Surrogate-model predictions

zinc-blende ZnS, Al_{Zn}–As_{S} pair
functional: estimated HSE06
E_b for (Al_{Zn}-As_{S}) (q = +1) from Al_{Zn} (q = +1) + As_{S} (q = 0) (positive if bound): 0.21 eV